# Estimates from a network trained on simulations for known or invented materials (not first-principles results)

compound & symmetry & functional & elastic stiffness constant C$_{13}$ [GPa] \\
\hline
VRh2B4 & Immm & ML-DFT (r2SCAN) & 179 \\
Ir$_{2}$HfGe & Cmcm & ML-DFT (r2SCAN) & 184 \\
SrSnWO$_{6}$ & P$\bar{1}$ & ML-DFT (r2SCAN) & 54 \\
Hf$_{8}$NiP$_{12}$Au$_{3}$ & P$\bar{1}$ & ML-DFT (r2SCAN) & 88 \\
Nb$_{2}$Ge & Pnma & ML-DFT (r2SCAN) & 105 \\
Sc$_{3}$Ti$_{3}$N$_{5}$ & Pmmm & ML-DFT (r2SCAN) & 109 \\
V$_{5}$In$_{6}$CuTc$_{2}$Pt$_{10}$ & P$\bar{4}$m2 & ML-DFT (r2SCAN) & 145 \\
Cu$_{2}$BeGeTe$_{4}$ & I$\bar{4}$2m & ML-DFT (r2SCAN) & 44 \\
CaTi$_{2}$Cu$_{3}$Si$_{3}$B$_{8}$ & R3m & ML-DFT (r2SCAN) & 63 \\
CaSnP$_{4}$O$_{12}$ & R3m & ML-r2SCAN+U & 27 \\
AgNi$_{3}$Pd$_{2}$ & P6/mmm & ML-DFT (r2SCAN) & 109 \\
Ti$_{5}$Ru & R32 & ML-DFT (r2SCAN) & 98 \\